# Machine-learning estimates for possibly hypothetical materials

[ML-r2SCAN+rVV10] AlB2-type YSi2 (10-10)/L-Mg2NF (001) (remark: this method failed a lab check): ideal work of separation = 1.00 J m-2
[ML-r2SCAN+rVV10] L21 Co2FeAl (110)/hexagonal GaN (10-10) (remark: this method failed a lab check): ideal work of separation = 2.39 J m-2
[ML-r2SCAN+rVV10] P4/mmm MnAl(201) on R-3m RbLaO2(10-14), fit 2 (remark: this method failed a lab check): ideal work of separation = 1.04 J m-2
[ML-r2SCAN+rVV10] P63mc ZnO(10-10) on Cmce CoGe2(110) (remark: this method failed a lab check): ideal work of separation = 1.69 J m-2